Formula, Symmetry, Functional, m_e* [m₀]
monoclinic AgPrSe2, P21/c, ML-r²SCAN+rVV10, 0.30